Machine-learning estimates, not calculations

estimated DFT-HSE06 predicts that the vacancy–Y complex (VHf–YHf) in o-hafnia (space group #29) (remark: shallow levels aren't counted) has a transition level above valence band (-2/-3) of 2.01 eV.

ML-DFT-HSE06 predicts that Sr on Zr's site next to Ta on Zr's site in monoclinic ZrO2 (space group P21/c) (remark: shallow levels aren't counted) has a transition level above valence band (+2/+1) of 0.43 eV.

ML-DFT-HSE06 predicts that the Sn–Br complex (SnAl–BrN) in wurtzite aluminum nitride (remark: shallow levels aren't counted) has a transition level above valence band (0/-1) of 4.82 eV.